Properties predicted by machine learning for real and hypothetical materials

Calculations on AgYSiO4 (space group Pnma) with ML-r2SCAN (remark: without LO-TO splitting) yield a highest phonon wavenumber at q = 0 (without LO–TO splitting) of 986 cm^-1. With ML-r2SCAN, we obtain for YLa2Si2 (space group I4/mmm) (remark: without LO-TO splitting) a highest phonon wavenumber at q = 0 (without LO–TO splitting) of 282 cm^-1. With ML-r2SCAN, we obtain for monoclinic ordered AgBTe0.5S1.5 (space group C2, monoclinic) (remark: without LO-TO splitting) a highest phonon wavenumber at q = 0 (without LO–TO splitting) of 645 cm^-1. Calculations on RbTh2(PO4)3 (space group C2/c) with ML-r2SCAN (remark: without LO-TO splitting) yield a highest phonon wavenumber at q = 0 (without LO–TO splitting) of 1150 cm^-1. Calculations on trigonal AcZrNbO6 (space group P-31c, trigonal) with ML-r2SCAN (remark: without LO-TO splitting) yield a highest phonon wavenumber at q = 0 (without LO–TO splitting) of 723 cm^-1. With ML-r2SCAN+U, we obtain for rhombohedral W3SeO12 (space group R-3, rhombohedral) (remark: without LO-TO splitting) a highest phonon wavenumber at q = 0 (without LO–TO splitting) of 1040 cm^-1. Calculations on triclinic Ag2BeGeS4 (space group P-1, triclinic) with ML-HSE06 (remark: without LO-TO splitting) yield a highest phonon wavenumber at q = 0 (without LO–TO splitting) of 527 cm^-1. With ML-r2SCAN, we obtain for tetragonal Ba2Sr4GaP2O3 (space group P-4m2, tetragonal) (remark: without LO-TO splitting) a highest phonon wavenumber at q = 0 (without LO–TO splitting) of 421 cm^-1. Calculations on tetragonal FeGa2O4 (space group I4_1/amd, tetragonal) with ML-r2SCAN+U (remark: without LO-TO splitting) yield a highest phonon wavenumber at q = 0 (without LO–TO splitting) of 684 cm^-1. Calculations on monoclinic K4CuSi2O7 (space group P2, monoclinic) with ML-r2SCAN (remark: without LO-TO splitting) yield a highest phonon wavenumber at q = 0 (without LO–TO splitting) of 1026 cm^-1. With ML-r2SCAN, we obtain for orthorhombic Mg2BiTaO6 (space group Cmc2_1, orthorhombic) (remark: without LO-TO splitting) a highest phonon wavenumber at q = 0 (without LO–TO splitting) of 860 cm^-1. With ML-r2SCAN, we obtain for orthorhombic Sr2Pd5B4 (space group Fmmm, orthorhombic) (remark: without LO-TO splitting) a highest phonon wavenumber at q = 0 (without LO–TO splitting) of 715 cm^-1. Calculations on triclinic SrV2SnMoWO14 (space group P-1, triclinic) with ML-HSE06 (remark: without LO-TO splitting) yield a highest phonon wavenumber at q = 0 (without LO–TO splitting) of 1043 cm^-1. Calculations on Rb3Na2AuSb2 (space group R-3m) with ML-r2SCAN+rVV10 (remark: without LO-TO splitting) yield a highest phonon wavenumber at q = 0 (without LO–TO splitting) of 195 cm^-1. With ML-r2SCAN, we obtain for tetragonal Pd8Ge (space group I4/mmm, tetragonal) (remark: without LO-TO splitting) a highest phonon wavenumber at q = 0 (without LO–TO splitting) of 215 cm^-1. With ML-r2SCAN, we obtain for orthorhombic CuSc2O4 (space group P2_12_12_1, orthorhombic) (remark: without LO-TO splitting) a highest phonon wavenumber at q = 0 (without LO–TO splitting) of 667 cm^-1. With ML-r2SCAN, we obtain for monoclinic bismuth(III) sulfide (space group P2_1/m, monoclinic) (remark: without LO-TO splitting) a highest phonon wavenumber at q = 0 (without LO–TO splitting) of 292 cm^-1. With ML-r2SCAN, we obtain for cubic Cs2PaUO6 (space group Fm-3m, cubic) (remark: without LO-TO splitting) a highest phonon wavenumber at q = 0 (without LO–TO splitting) of 663 cm^-1. Calculations on triclinic Mn2Pb4S3O9F6 (space group P-1, triclinic) with ML-r2SCAN+U (remark: without LO-TO splitting) yield a highest phonon wavenumber at q = 0 (without LO–TO splitting) of 1083 cm^-1. With ML-r2SCAN, we obtain for triclinic lanthanum zinc pentaborate (space group P-1, triclinic) (remark: without LO-TO splitting) a highest phonon wavenumber at q = 0 (without LO–TO splitting) of 1455 cm^-1. With ML-r2SCAN+rVV10, we obtain for triclinic Ca2AuBr7 (space group P-1, triclinic) (remark: without LO-TO splitting) a highest phonon wavenumber at q = 0 (without LO–TO splitting) of 259 cm^-1. Calculations on Rb3K2TlF6 (space group C2/m) with ML-r2SCAN (remark: without LO-TO splitting) yield a highest phonon wavenumber at q = 0 (without LO–TO splitting) of 282 cm^-1. With ML-r2SCAN+rVV10, we obtain for monoclinic C8Li6O6Pb (space group C2/m, monoclinic) (remark: without LO-TO splitting) a highest phonon wavenumber at q = 0 (without LO–TO splitting) of 1966 cm^-1. Calculations on tetragonal Ba4P2O (space group I-42d, tetragonal) with ML-r2SCAN+rVV10 (remark: without LO-TO splitting) yield a highest phonon wavenumber at q = 0 (without LO–TO splitting) of 285 cm^-1.